Task: estimate the ML-r²SCAN+U result for trigonal Sr3Mn2GeO9 in P-3m1.
Answer: ΔEf -2.52 eV/atom

Task: estimate the ML-r²SCAN with HSE06 band edges result for Sn at the In position (SnIn) in monoclinic ordered In0.125Al0.875N in Cm (remark: further charges may be stable).
Answer: trap level Et − Ev (+/0) 4.22 eV